formula & space group & functional & ideal solar conversion efficiency of a 0.5 micron thick PV cell without phonon-assisted absorption [%] \\
\hline
CrF6Rb2Tl & Fm-3m, #225 & ML-r²SCAN+U shifted to the HSE06 gap & 0.0 \\